Task: estimate the ML-DFT (r2SCAN) result for orthorhombic BeLi$_{2}$O$_{2}$ in Pmma, No. 51.
Answer: mean electron effective mass 0.64 electron masses

Q: What does ML-r2SCAN+rVV10 give for triclinic C$_{26}$H$_{34}$N$_{8}$NiO$_{6}$S$_{2}$ in P$\bar{1}$, No. 2?
A: The mean electron effective mass is 10.8 electron masses.

Task: estimate the ML-r2SCAN+U result for Na10Li5Cr9F42 in P1.
Answer: mean electron effective mass 15.5 electron masses

Q: What does ML-DFT (r2SCAN) give for triclinic Al$_{2}$TbH$_{3}$F$_{6}$ in P1, No. 1?
A: The mean electron effective mass is 1.80 electron masses.

Q: What does ML-r2SCAN+U give for rhombohedral CoMn$_{2}$F$_{6}$ in R3, No. 146?
A: The mean electron effective mass is 6.8 electron masses.

Q: What does ML-DFT (r2SCAN) give for rhombohedral Sn$_{2}$RaSr$_{3}$O$_{6}$ in R$\bar{3}$m, No. 166?
A: The mean electron effective mass is 0.69 electron masses.

Q: What does ML-DFT (r2SCAN) give for orthorhombic Cu$_{3}$YCr$_{2}$Ba$_{2}$O$_{8}$ in P222$_{1}$, No. 17?
A: The mean electron effective mass is 1.10 electron masses.

Task: estimate the ML-r2SCAN+rVV10 result for monoclinic SnAcKS$_{4}$ in P2$_{1}$/m, No. 11.
Answer: mean electron effective mass 0.74 electron masses

Task: estimate the ML-DFT (r2SCAN) result for orthorhombic ReAcK$_{2}$N$_{4}$ in Pmn2$_{1}$, No. 31.
Answer: mean electron effective mass 1.54 electron masses

Task: estimate the ML-r2SCAN, without spin-orbit coupling, over all directions result for Mg4Al2Co6SnS17 in R-3m.
Answer: mean electron effective mass 0.90 electron masses

Q: What does ML-DFT (r2SCAN) give for cubic NiCo$_{2}$Na$_{2}$AsF$_{13}$ in Fm$\bar{3}$m, No. 225?
A: The mean electron effective mass is 10.7 electron masses.

Task: estimate the ML-DFT (r2SCAN) result for monoclinic Be$_{9}$C$_{3}$N$_{2}$ in P2/m, No. 10.
Answer: mean electron effective mass 0.42 electron masses

Q: What does ML-DFT (r2SCAN) give for rhombohedral Cu$_{2}$InAl$_{2}$ScBa$_{3}$O$_{11}$ in R$\bar{3}$, No. 148?
A: The mean electron effective mass is 12.4 electron masses.

Task: estimate the ML-r2SCAN+U result for monoclinic Cr$_{2}$NiCuO$_{8}$ in C2/m, No. 12.
Answer: mean electron effective mass 6.6 electron masses

Q: What does ML-r2SCAN+rVV10 give for C₆H₆LiNO₄ in P2₁/c?
A: The mean electron effective mass is 5.9 electron masses.

Q: What does ML-r2SCAN+rVV10 give for CdP2F12 in P-1?
A: The mean electron effective mass is 0.78 electron masses.